ML-r2SCAN+rVV10 gives C16H15N3O6 in P1 an effective mass of holes of 9.7 m_e.